Surrogate-model predictions

compound  symmetry  system  method  migration barrier [eV]
carborundum  F-43m  interstitial arsenic diffusion, 3C, 1- charge state  ML-r²SCAN  1.83
Ge  Fd-3m  Se migration by the vacancy mechanism, diamond-cubic, on Ge's site, paired with a vacancy of Ge, charge +1  estimated r²SCAN  1.41